Ba3NiCu8 (R-3m, #166) | ML-r2SCAN | universal anisotropy index: 1.5
SrPd2Au9 (R-3m, #166) | ML-r2SCAN | universal anisotropy index: 0.6